1. IrPt2 (Cmcm): ML-r²SCAN energy of cohesion 6.14 eV/atom